ML estimates for possibly hypothetical materials.

## Mg2ZnO3 (space group Cmc21, #36), sulfur in an interstitial position, under the most favorable growth conditions for the defect
ML-r2SCAN with HSE06 band edges results
remark: further charges may be stable
formation energy (EF = Eg/2): 3.77 eV

## Tl(0001) on a ruthenium diboride-structured RuB2(110) substrate
ML-r2SCAN+rVV10 results
remark: this method failed a lab check
work of separation: 1.60 J m⁻²

## Cr(110) on a rock salt-structured LiCl(001) substrate
ML-r2SCAN+rVV10 with HSE06 band edges results
n-SBH: 2.98 eV

## InAlF4 (space group Cc, #9)
ML-r2SCAN results
r2SCAN electronic dielectric constant: 3.26

## Er4Rh7Si6 (space group Im-3m)
ML-r2SCAN results
bulk resistivity at room temperature: 45.6 micro-ohm cm

## SrAl2ThO6 (space group R3, #146)
ML-r2SCAN results
me*: 1.50 m₀

## Ni(001) on a rock salt-structured NaF(001) substrate
ML-r2SCAN+rVV10 with HSE06 band edges results
n-SBH: 3.70 eV

## YCu5 contact to Ge(111)
ML-r2SCAN results
interfacial energy γ: 0.15 J m⁻²

## amorphous Ca46Al23Hf20Sr11 oxynitride with 50% N
ML-r2SCAN with HSE06's shift results
remark: a learned potential made the glass; this method failed a lab check
predicted optical band gap Eg from the Tauc plot: 3.27 eV

## Cs3Rb2Li30Bi5O30 (space group Cm, #8)
ML-r2SCAN results
me*: 0.86 m₀

## SrIn2O4(100)/InGaP2(112) [zincblende (110)] interface
ML-r2SCAN+rVV10 results
remark: this method failed a lab check
work of separation: 1.39 J m⁻²

## Pt2Ge contact to AlAs(001)
ML-r2SCAN results
interfacial energy γ: 0.08 J m⁻²

## Mg3Sc2SiS4(100) slab (space group Cm, #8)
ML-r2SCAN results
surface energy: 0.56 J m⁻²

## Co3B4Ru9(11-21) slab (space group P-31m, #162)
ML-r2SCAN results
workfunction: 4.86 eV

## Zn2MnWN4 (space group I-42m, #121)
ML-r2SCAN and HSE06 results
ion-clamped dielectric constant: 6.48

## GdSc5N6 (space group C2/m, #12), Sc_Gd–Gd_Sc double antisite, charge: 0
ML-r2SCAN results
formation energy of a close antisite pair: -0.05 eV

## MoRuB8 (space group Pmma, #51)
ML-r2SCAN results
bulk elastic modulus: 291 GPa

## Ag, isolated Zr solute atom
ML-r2SCAN results
impurity solution energy relative to its pure element: 0.39 eV

## YSi contact to c-BN(001)
ML-r2SCAN results
interfacial energy γ: 3.01 J m⁻²

## CdIn2GeAs4 (space group I-42m, #121), substitutional nickel on the indium site, under the most favorable growth conditions for the defect
ML-r2SCAN+rVV10 with HSE06 band edges results
remark: further charges may be stable
formation energy (EF = Eg/2): 1.67 eV

## non-crystalline Te48In29Ge23
ML-r2SCAN+rVV10 results
remark: a learned potential made the glass
ρ: 5.76 g cm⁻³

## defect-spinel Al2S3, substitutional chlorine on the sulfur site
ML-HSE06 results
remark: further charges may be stable
ε(0/+) − Ev: 2.52 eV

## Zr3GeO8(101)/SrN2O6(111) interface
ML-r2SCAN+rVV10 results
remark: this method failed a lab check
work of separation: 0.83 J m⁻²

## Zn (space group P63/mmc, #194), isolated Si solute atom
ML-r2SCAN results
impurity solution energy relative to its pure element: 0.77 eV